Surrogate-model predictions

monoclinic HfO2, nearest-neighbor pair of beryllium substituting for hafnium and barium replacing a hafnium atom
functional: ML-estimated HSE06
complex binding energy, Ba_Hf(0) + Be_Hf(-2) → Ba_Hf–Be_Hf(-2): 2.5 eV

α-Al2O3, Si on Al's site next to interstitial Li
functional: ML-estimated HSE06
equilibrium binding energy at the conduction band's bottom: 1.66 eV

β-Si3N4 [P63/m], nearest-neighbor pair of a Zr_Si substitution and substitutional carbon on the nitrogen sublattice
functional: estimated HSE06
E_B (neutral): -0.44 eV

α-quartz GeO2 [P3121], complex of substitutional Be on the Ge site and N substituting for O at nearest-neighbour separation
functional: estimated HSE06
binding energy for Be_Ge(+1) + N_O(+2) → Be_Ge–N_O(+3): 3.66 eV

ZrO2 [P42/nmc], Be atom at an interstitial site in charge state +2, tetragonal
functional: ML-estimated r2SCAN
migration barrier: 1.1 eV

rock-salt MgO, substitutional S impurity at the O site neighboring a vanadium interstitial
functional: ML-HSE06 hybrid DFT
association energy (isolated defects minus complex) for S_O[0] + vanadiumᵢ[3+] ⇌ (S_O-vanadiumᵢ)[3+]: 0.35 eV

β-Ga2O3, interstitial F paired with a single F interstitial at nearest-neighbour distance
functional: estimated HSE06
binding energy of the +1 complex: 0.85 eV

wurtzite AlN, +3 state of interstitial Br atoms
functional: ML-estimated r2SCAN
migration enthalpy: 2.01 eV

cubic Sc2O3 [Ia-3], extra, interstitial Be atom beside P in place of one Sc atom
functional: ML-predicted HSE06
binding energy (Fermi level at mid-gap): -0.06 eV

wurtzite ZnO [P63mc], As on Zn's site next to Ba on Zn's site
functional: estimated HSE06
remark: shallow levels aren't counted
transition level above valence band (+2/+1): 1.4 eV

4H-SiC, B_Si-In_C complex
functional: ML-predicted HSE06
pair binding energy (B_Si(-1) + In_C(+2) → B_Si–In_C(+1)): 2.81 eV

h-BN [P63/mmc], As atom occupying a B site paired with a Sn atom occupying a B site
functional: ML-HSE06
remark: shallow levels aren't counted
E_C − ε(0/-1): 1.95 eV

wurtzite GaN, Ga on the N site next to a Li atom at an interstitial site
functional: ML-estimated HSE06
pair binding energy (Ga_N(-1) + Li_i(+1) → Ga_N–Li_i(0)): 0.84 eV

bixbyite In2O3 [Ia-3], Sr_In-N_i pair
functional: ML-predicted HSE06
stabilization energy of the pair in Sr_In(-1) + N_i(+1) → Sr_In–N_i(0): 0.81 eV

MoS2, diffusing Nb interstitials, q = +5, bulk 2H
functional: ML-predicted r2SCAN
migration barrier: 1.53 eV

α-quartz SiO2 [P3221], 1NN complex of the Na_i defect with Zn on the Si sublattice
functional: ML-predicted HSE06
binding energy with the Fermi level at mid-gap: 2.64 eV